{"compound": "PbWO₄(101) with a Cu₃Au(111) overlayer", "method": "ML-r2SCAN+rVV10", "remark": "this method failed a lab check", "interfacial cleavage energy [J/m^2]": 0.6}
{"compound": "SrHfO₃(001) with a Pd(001) overlayer", "method": "ML-r2SCAN+rVV10", "remark": "this method failed a lab check", "interfacial cleavage energy [J/m^2]": 1.5}